Calculated results with some random noise added

approximate HSE06 gives Al on the Hf site adjacent to Al on the Hf site in ferroelectric orthorhombic hafnium oxide a binding energy (positive if they attract) (Al_Hf(-1) + Al_Hf(-1) → Al_Hf–Al_Hf(-2)) of 0.3 eV.
approximate HSE06 predicts that Ge on the La site adjacent to Hf on the La site in hexagonal lanthanum oxide (space group #164) (remark: the host may rearrange around Ge_La–Hf_La(-2)) has a binding energy (positive if they attract) (Ge_La(-3) + Hf_La(+1) → Ge_La–Hf_La(-2)) of 0.9 eV.
approximate HSE06 gives a magnesium–oxygen divacancy in magnesium oxide a binding energy (positive if they attract) (v_Mg(-2) + v_O(+1) → v_Mg–v_O(-1)) of 1.13 eV.
approximate HSE06 gives Be on Ga's site next to Zn on Ga's site in β-Ga2O3 (space group C2/m) a binding energy (positive if they attract) (Be_Ga(-1) + Zn_Ga(-1) → Be_Ga–Zn_Ga(-2)) of -0.44 eV.
approximate HSE06 predicts that Sn on the In site adjacent to Sn on the In site in bixbyite indium oxide has a binding energy (positive if they attract) (between neutral defects) of -1.04 eV.
approximate HSE06 predicts that C on Al's site next to Zn on Al's site in alpha-Al2O3 (space group R-3c) has a transition level above valence band (+3/+2) of 0 eV.
approximate HSE06 gives a substitutional Au impurity adjacent to a substitutional Se impurity in silicon a transition level above valence band (+2/+1) of 0.24 eV.
approximate HSE06 predicts that Sn on the Ga site adjacent to an interstitial H atom in gallium arsenide has a binding energy (positive if they attract) (between neutral defects) of 0.71 eV.
approximate HSE06 predicts that B on C's site in 4H-SiC (space group P63mc) has a transition level above valence band (+1/0) of -0.14 eV.
approximate HSE06 predicts that S on P's site next to a vacancy of Ga in zinc-blende GaP (space group F-43m) has a transition level above valence band (0/-1) of 0.28 eV.
approximate HSE06 gives a copper divacancy in cuprite cuprous oxide (remark: the host may rearrange around v_Cu–v_Cu(-1)) a binding energy (positive if they attract) (Fermi level at mid-gap) of -0.4 eV.
approximate HSE06 gives Sn on Ge's site next to interstitial F in diamond-cubic Ge (space group Fd-3m) a transition level above valence band (+1/-1) of 0.22 eV.
approximate HSE06 predicts that S on N's site next to interstitial H in BN (space group F-43m) has a binding energy (positive if they attract) (between neutral defects) of 3.37 eV.
approximate HSE06 predicts that Br hopping between interstitial positions in bulk 2H-tungsten disulfide (singly positive) has a migration barrier (within the (0 0 1) plane) of 0.38 eV.
approximate HSE06 gives Be on the Al site adjacent to an Al monovacancy in aluminum nitride (remark: Be_Al–v_Al can rearrange into a lower defect; v_Al can rearrange into a lower defect) a binding energy (positive if they attract) (Be_Al(-1) + v_Al(-1) → Be_Al–v_Al(-2)) of -0.27 eV.
approximate HSE06 gives C on the Si site adjacent to an interstitial Li atom in quartz (silica) (space group #154) (remark: C_Si–Li_i can rearrange into a lower defect) a binding energy (positive if they attract) (Fermi level at the valence band's top) of -0.11 eV.